Machine-learning estimates:

| compound | method | remark | unrelaxed work of separation [J/m²] |
|---|---|---|---|
| film of largely disordered Zr3Ba on a-ZrO2, with 2 O/nm² at the interface | ML-DFT-r2SCAN | a learned potential made the glass | 3.98 |
| film of Ca3Mn on a-HfO2 | ML-DFT-r2SCAN | a learned potential made the glass | 2.89 |
| film of AuPt on a-HfSiO4 | ML-DFT-r2SCAN | a learned potential made the glass | 0.47 |
| film of W3Nb on a-ZrO2 | ML-DFT-r2SCAN | a learned potential made the glass | 3.28 |
| film of AlFe on a-HfO2 | ML-DFT-r2SCAN | a learned potential made the glass | 2.14 |
| film of Hg on a-Al2O3 | ML-DFT-r2SCAN | a learned potential made the glass | 0.34 |
| film of Ta3Zn on a-HfO2 | ML-DFT-r2SCAN | a learned potential made the glass | 2.35 |
| film of crystalline Pd3V on a-HfO2 | ML-DFT-r2SCAN | a learned potential made the glass | 2.21 |
| film of crystalline Tc3Nb on a-Al2O3 | ML-DFT-r2SCAN | a learned potential made the glass | 2.47 |
| crystalline MoRe on amorphous HfSiO4 with 4.5 O/nm² between them | ML-DFT-r2SCAN | a learned potential made the glass | 1.54 |
| film of crystalline Cu3Ta on a-ZrO2, with 7 O/nm² at the interface | ML-DFT-r2SCAN | a learned potential made the glass | 3.42 |
| film of CaPb on a-Al2O3 | ML-DFT-r2SCAN | a learned potential made the glass | 1.85 |
| film of Mn3Si on a-HfO2 | ML-DFT-r2SCAN | a learned potential made the glass | 2.13 |
| film of BeHf on a-ZrO2 | ML-DFT-r2SCAN | a learned potential made the glass | 4.29 |
| Pt3Ca on amorphous ZrO2 with 2 O/nm² between them | ML-DFT-r2SCAN | a learned potential made the glass | 2.85 |
| film of crystalline Zr3Nb on a-ZrO2, with 2 O/nm² at the interface | ML-DFT-r2SCAN | a learned potential made the glass | 4.06 |
| film of crystalline TaZr on a-HfO2 | ML-DFT-r2SCAN | a learned potential made the glass | 3.59 |
| largely disordered Ca on amorphous Al2O3 with 4.5 O/nm² between them | ML-DFT-r2SCAN | a learned potential made the glass | 2.75 |
| film of CaGa on a-HfO2 | ML-DFT-r2SCAN | a learned potential made the glass | 2.65 |
| film of crystalline Ti3Ir on a-ZrO2, with 4.5 O/nm² at the interface | ML-DFT-r2SCAN | a learned potential made the glass | 4.56 |
| film of CdTi on a-HfO2 | ML-DFT-r2SCAN | a learned potential made the glass | 2.07 |
| Si3In on amorphous HfO2 | ML-DFT-r2SCAN | a learned potential made the glass | 1.49 |
| film of largely disordered IrPb on a-HfO2, with 2 O/nm² at the interface | ML-DFT-r2SCAN | a learned potential made the glass | 1.39 |
| crystalline Zr3HfN4 on amorphous HfSiO4 | ML-DFT-r2SCAN | a learned potential made the glass | 1.30 |